The following values are all machine-learning estimates of the named functional's results, rather than calculations or measurements. Some random noise has been added.

Note on a substitutional Sn atom at the boundary between Si(001) and a film of amorphous Hf2La2O7 (remark: an idealized interface; a learned potential made the glass): interfacial dopant segregation energy with ML-estimated r2SCAN is -0.4 eV.
The ML-estimated r2SCAN interfacial segregation energy for the VSi2/Ge(110) interface with Te occupying one Ge site (remark: an idealized interface) is -2.51 eV.
Within ML-estimated r2SCAN, the segregation energy per atom (most stable interface position minus a position inside the semiconductor) for substitutional B at the interface that Ge(001) forms with Ti5Ge3 (remark: an idealized interface) comes to -0.6 eV.
Question: For a complex of one O atom in an interstitial position and Bi occupying one O site at nearest-neighbour separation in ZrO2 (remark: all defects neutral), what is the binding energy in ML-estimated HSE06? Answer: 3.41 eV.
In the ML-estimated r2SCAN description of Al occupying one Si site at the buried interface of Cu (fcc)-covered Si(110) (remark: an idealized interface), the best-site segregation energy (interface minus semiconductor interior) is -1.09 eV.
Method: ML-estimated HSE06; property: pair binding strength (energy by which the neutral pair lies below its separate neutral constituents); structure: one Se atom in place of a host Sb atom immediately neighbouring interstitial vanadium in zinc-blende GaSb; value: about 0.3 eV.
Going by ML-estimated HSE06, the interstitial trapping energy for the defect in silicon made by adding one Mn atom in an interstitial position to a vacant site bordered by one In in substitutional positions (remark: all defects neutral) should be about 2.2 eV.
Note on the nearest-neighbour pair of an interstitial Al atom and one Li atom in place of a host Zn atom in ZnTe (F-43m): association energy (energy released on pairing, with all species neutral) with ML-estimated HSE06 is about 2.81 eV.
Evaluating the segregation energy (negative when the best interface site is more stable than a site inside the semiconductor) for one S atom in an interstitial position at the interface that Si(001) forms with V2B3 (remark: an idealized interface) with ML-estimated r2SCAN gives -2.55 eV.
With ML-estimated r2SCAN, the interfacial dopant segregation energy for Sn at a site normally held by Si at the junction of YGe and Si(110) (remark: an idealized interface) is about -0.2 eV.
